| crystal | space group | method | plasma frequency [eV] |
|---|---|---|---|
| SrTh₃Sb₂ | #129 | ML-r2SCAN+rVV10 | 3.16 |
| Pt₄GaAl | #63 | ML-DFT (r2SCAN) | 4.24 |
| Sc₄Ga₁₂AgPd₃Au₃ | #156 | ML-DFT (r2SCAN) | 3.85 |
| V₂CoPt₃ | #65 | ML-DFT (r2SCAN) | 3.47 |
| NdMnIrSi2 | P4/nmm | ML-DFT (r2SCAN) | 2.40 |
| V₁₈Cr₂Sn₂Ge₅C | #187 | ML-DFT (r2SCAN) | 1.47 |
| Ba₄CaAl₅P | #187 | ML-DFT (r2SCAN) | 1.50 |
| Ca₂Hf₄VGa₆Cu₄ | #121 | ML-DFT (r2SCAN) | 1.87 |